We used a machine-learned model to estimate what the named method would give for every value below; these are not calculations or measurements. Some random noise has been added.

The predicted interfacial segregation energy for an interstitial F atom at an interface site in the Pt3In (relaxed from COD 9009698)/Si(110) stack (remark: an idealized interface), using estimated r2SCAN, is -1.34 eV.
We report the estimated HSE06 trapping energy (energy released when the neutral cluster binds one more neutral interstitial) for diamond cubic Si (Fd-3m) containing interstitial Li attached to a dopant-vacancy complex of composition As2V as about 1.9 eV.
Within estimated HSE06, the pair binding energy for neutral defects (energy released on pairing) for a pair made of an O vacancy and a Hf interstitial in anatase titanium dioxide (No. 141) comes to about -0.4 eV.
The short answer is that the estimated HSE06 pairing energy for neutral pair from neutral constituents (> 0 is attractive) for Ga on Si's site next to Sb on Ge's site in zinc-blende SiGe (F-43m, an ordered alloy) is 1.5 eV.
